crystal	space group	theory	effective mass of electrons [m_e]
Fr$_{2}$KTaTe$_{4}$ (francium potassium tantalum telluride)	#121	ML-r2SCAN+rVV10	0.87
ZnMnO2	Pmmm	ML-r2SCAN+U	0.272
PbW(BO$_{3}$)$_{2}$	#148	ML-r2SCAN+U	2.71
GaOH	P41212	ML-DFT (r2SCAN)	0.44
Hg2RhF8	P-1	ML-DFT (r2SCAN)	21.1
CaLa2TeO7	P-1	ML-DFT (r2SCAN)	0.86
Pb$_{2}$SnSe$_{3}$ (lead tin selenide)	#44	ML-r2SCAN+rVV10	0.184
NaBiNiWO$_{6}$	#4	ML-DFT (r2SCAN)	4.1
SrGd$_{2}$BeO$_{5}$ (strontium gadolinium beryllium oxide)	#166	ML-DFT (r2SCAN)	1.38
SrTe$_{2}$O$_{7}$	#13	ML-DFT (r2SCAN)	0.53
Ba$_{3}$SrBr$_{8}$ (barium strontium bromide)	#139	ML-r2SCAN+rVV10	0.65
Cs$_{2}$PbHg$_{2}$Te$_{4}$ (cesium lead mercury telluride)	#12	ML-r2SCAN+rVV10	0.31
Ge$_{2}$ZnTe$_{2}$Se	#36	ML-r2SCAN+rVV10	0.37
C$_{14}$H$_{12}$CuN$_{6}$NiO$_{2}$	#15	ML-r2SCAN+rVV10	20.5
CsKAg$_{2}$ZrSe$_{4}$	#3	ML-r2SCAN+rVV10	0.46
W$_{2}$Si$_{3}$O$_{12}$	#60	ML-DFT (r2SCAN)	2.43
As4O10	P-1	ML-r2SCAN+rVV10	0.41
CuIn4O3(OH)9	P21/c	ML-r2SCAN+rVV10	1.06
Na$_{10}$S$_{3}$Br$_{2}$N$_{4}$O$_{11}$	#2	ML-r2SCAN+rVV10	1.19
V$_{2}$Zn$_{3}$P$_{2}$PbO$_{15}$	#147	ML-DFT (r2SCAN)	3.9
Nb$_{2}$Cu$_{6}$Si$_{3}$Se$_{10}$S$_{2}$	#15	ML-r2SCAN+rVV10	1.98
CeSeF	#194	ML-r2SCAN+rVV10	1.17
Na$_{4}$PbI$_{6}$ (sodium lead iodide)	#63	ML-DFT (r2SCAN)	0.89
NiMn4O5	I4/m	ML-r2SCAN+U	0.41